Compound, Theory, Remark, Result
SrSiO3(10-1) [C2/c] on top of GaP(110) [F-43m], ML-r²SCAN+rVV10 with HSE06 band edges, -, CBO (SrSiO3 relative to GaP) 0.75 eV
CaIn2P2(0001) [P6_3/mmc] on top of TlInSe2(100) [I4/mcm], ML-r²SCAN+rVV10 with HSE06 band edges, -, CBO (CaIn2P2 relative to TlInSe2) 1.02 eV
SiB3(100) [Imma] on top of RuSb2(010) [Pnnm], ML-r²SCAN+rVV10 with HSE06 band edges, -, CBO (SiB3 relative to RuSb2) 1.01 eV
AlInN2(100) [Pmc2_1] [wurtzite (11-20)] on top of Ba3V2O8(01-12) [R-3m], ML-r²SCAN+rVV10 with HSE06 band edges, -, CBO (AlInN2 relative to Ba3V2O8) -0.57 eV
MgO2H2(0001) [P-3m1] on top of Ba2ZnN2(101) [I4/mmm], ML-r²SCAN+rVV10 with HSE06 band edges, -, CBO (MgO2H2 relative to Ba2ZnN2) 1.39 eV
BaH2(001) [Pnma] on top of NaCoO2(0001) [R-3m], ML-r²SCAN+rVV10 with HSE06 band edges, -, CBO (BaH2 relative to NaCoO2) -0.32 eV
R-3c InF3(01-12) on R3m CsGeI3(11-20), ML-r²SCAN+rVV10 with HSE06 band edges, -, CBO (InF3 relative to CsGeI3) -0.05 eV
"Ba2ZrO4(001) [I4/mmm] on top of Ge(100) [Fd-3m], coincidence cell 3", ML-r²SCAN+rVV10 with HSE06 band edges, -, CBO (Ba2ZrO4 relative to Ge) 0.31 eV
Cmc21 Ge2ON2(110) on R-3m RbLaSe2(10-14), ML-r²SCAN+rVV10 with HSE06 band edges, -, CBO (Ge2ON2 relative to RbLaSe2) 0.09 eV
PtF4(010) [Fdd2] on top of BaPdS2(110) [Cmcm], ML-r²SCAN+rVV10 with HSE06 band edges, -, CBO (PtF4 relative to BaPdS2) 0.45 eV
Fm-3m CaO(100) on I-42d CuInS2(110), ML-r²SCAN+rVV10 with HSE06 band edges, -, CBO (CaO relative to CuInS2) 2.81 eV
RbCl(100) [Fm-3m] on top of V2O5(001) [P2_1/m], ML-r²SCAN+rVV10 with HSE06 band edges, -, CBO (RbCl relative to V2O5) 5.05 eV
Cs2ZrCl6(111) [Fm-3m] on top of CuCrO2(1-102) [R-3m], ML-r²SCAN+rVV10 with HSE06 band edges, -, CBO (Cs2ZrCl6 relative to CuCrO2) -1.06 eV
Pnma Rb2ZnCl4(001) on Pnma LaInO3(100), ML-r²SCAN+rVV10 with HSE06 band edges, -, CBO (Rb2ZnCl4 relative to LaInO3) 0.19 eV
"Si3Ge(210) [P-4m2] [diamond structure (310)] on top of Si(111) [Fd-3m], coincidence cell 3", ML-r²SCAN+rVV10 with HSE06 band edges, -, CBO (Si3Ge relative to Si) -0.07 eV
Pnma SrSnO3(001) on Pm-3m SrHfS3(100), ML-r²SCAN+rVV10 with HSE06 band edges, -, CBO (SrSnO3 relative to SrHfS3) -0.15 eV
"Pmc21 AlGaN2(100) [wurtzite (11-20)] on Fdd2 PtF4(010), fit 3", ML-r²SCAN+rVV10 with HSE06 band edges, -, CBO (AlGaN2 relative to PtF4) 1.77 eV
"CsBr(100) [Pm-3m] on top of CuInTe2(001) [I-42d], coincidence cell 2", ML-r²SCAN+rVV10 with HSE06 band edges, -, CBO (CsBr relative to CuInTe2) 3.04 eV
Cs2ZrCl6(111) [Fm-3m] on top of Cu3VSe4(110) [P-43m], ML-r²SCAN+rVV10 with HSE06 band edges, -, CBO (Cs2ZrCl6 relative to Cu3VSe4) 0.01 eV
LiB3O5(210) [Pna2_1] on top of GdTaO4(001) [P2/c], ML-r²SCAN+rVV10 with HSE06 band edges, 4f levels left out, CBO (LiB3O5 relative to GdTaO4) 2.31 eV
Cmcm AgCuS(110) on I23 Bi12SiO20(100), ML-r²SCAN+rVV10 with HSE06 band edges, -, CBO (AgCuS relative to Bi12SiO20) -0.12 eV
AlInN2(100) [Pmc2_1] [wurtzite (11-20)] on top of Cu2CdSiS4(010) [Pmn2_1], ML-r²SCAN+rVV10 with HSE06 band edges, -, CBO (AlInN2 relative to Cu2CdSiS4) -0.34 eV
Cu2SiSe3(010) [Cc] on top of Ba2ZnN2(001) [I4/mmm], ML-r²SCAN+rVV10 with HSE06 band edges, -, CBO (Cu2SiSe3 relative to Ba2ZnN2) -0.64 eV
"Fm-3m LiF(100) on R-3c TeO3(11-20), fit 2", ML-r²SCAN+rVV10 with HSE06 band edges, -, CBO (LiF relative to TeO3) 5.98 eV